Surrogate-model predictions

{"formula": "antifluorite Ir2P(111)/fcc Cu(100) stack", "xc": "ML-estimated r²SCAN+rVV10", "work of separation W_sep [J m-2]": 3.2}
{"formula": "tetragonal ScVO4(101)/cubic CdTe(110) stack", "xc": "ML-estimated r²SCAN+rVV10", "work of separation W_sep [J m-2]": 0.4}
{"formula": "I4/mmm Mn3Ga(001) on R-3m SrCN2(01-12)", "xc": "ML-estimated r²SCAN+rVV10", "remark": "this method failed a lab check: work of separation", "work of separation W_sep [J m-2]": 0.7}
{"formula": "tetragonal MoO2(100)/cubic BN(110) stack", "xc": "ML-estimated r²SCAN+rVV10", "remark": "this method failed a lab check: work of separation", "work of separation W_sep [J m-2]": 0.6}
{"formula": "P4/mmm NbRu(101) on P42/mnm MgF2(100)", "xc": "ML-estimated r²SCAN+rVV10", "remark": "this method failed a lab check: work of separation", "work of separation W_sep [J m-2]": 1.5}
{"formula": "cubic LuRh2(100)/tetragonal TiAl3(001) stack", "xc": "ML-estimated r²SCAN+rVV10", "work of separation W_sep [J m-2]": 4.6}
{"formula": "orthorhombic Sr2Ge(100)/cubic MgTe2(100) stack", "xc": "ML-estimated r²SCAN+rVV10", "work of separation W_sep [J m-2]": 2.2}
{"formula": "orthorhombic MoP2(010)/trigonal SiO2(10-10) stack", "xc": "ML-estimated r²SCAN+rVV10", "remark": "this method failed a lab check: work of separation", "work of separation W_sep [J m-2]": 1.8}